Surrogate-model predictions for known or invented materials:

When AgZnBeAlTe4 in P222 is calculated with ML-r2SCAN+rVV10, the estimated band gap is 1.8 eV.

When Mn2AtClF2 in P321 is calculated with ML-B3LYP, the estimated band gap is 3.5 eV.